# A fitted model's guesses for known or invented materials (not first-principles results)

Calculations on AgMgAlS3 in Cm (at a temperature of 300 K) with ML-DFT (r2SCAN) yield a lattice thermal conductivity of a polycrystal with 100 nm grains of 1.69 W m-1 K-1. With ML-DFT (r2SCAN), we obtain for Zr3NiIr2Zn3 in P-62m a density of electronic states at εF of 0.645 per eV per atom. With ML-DD-r²SCANH with spin-orbit coupling, we obtain for AgIn(CO3)2 in P-1 a smallest vertical gap relative to the band gap Eg, both from DD-r2SCANH of 0.202 eV. With ML-DFT (r2SCAN), we obtain for CaAuZn6 in P4/mmm an average imaginary part of the interband relative permittivity (800–2500 nm) of 50.0. With ML-r²SCAN+SOC, we obtain for Sr2CdV2O8 in R-3m a conduction-band spin-splitting constant α of 0.0000 eV Å. With ML-r²SCAN+U, we obtain for RbCoScF6 in P312 an estimated lowest direct bandgap of 4.18 eV. Calculations on Na2La2HfTe6 in C2/m with ML-r²SCAN+rVV10 yield an estimated lowest direct bandgap of 1.62 eV. Calculations on a Hf atom occupying a S lattice site in SrZn4S5 in P3m1 with ML-r²SCAN with HSE06 band edges (remark: further charges may be stable) yield a transition level ε(-1/0) measured down from the CBM of 0.50 eV. With ML-r²SCAN shifted to the HSE06 gap, we obtain for BaCu2GeSeO3 in P1 a lowest photon energy with direct absorption coefficient α_dir ≥ 10 μm⁻¹ of 3.69 eV. Calculations on Gd2SBr2 in R-3m with ML-r²SCAN+rVV10 yield a maximum integrated spin magnetization within an atomic sphere of 7.08 μ_B. Calculations on Lu2Fe3Ta5 in P4/mnc with ML-DFT (r2SCAN) yield a figure of merit ρ0λ of 24.0 ×10⁻¹⁶ Ω m². Calculations on LaPt5 on BeTe(001) with ML-r²SCAN with HSE06 band edges (remark: this method failed a lab check) yield an EF − Ev at the interface of 0.47 eV.